Predictions of a model fitted to DFT for possibly hypothetical materials

ML-DFT (r2SCAN) gives CsPb4Se8 [R-3m] a shear modulus G of 6.0 GPa.
ML-DFT (r2SCAN) gives tetragonal NiCu3Zn2 [P4/mmm] a shear modulus G of 51 GPa.
ML-r²SCAN+rVV10 predicts that monoclinic Sr6Co2O [C2/m] has a shear modulus G of 10.8 GPa.
ML-DFT (r2SCAN) gives trigonal Sr2LaHf3Si6Ru6 [P-3m1] a shear modulus G of 59 GPa.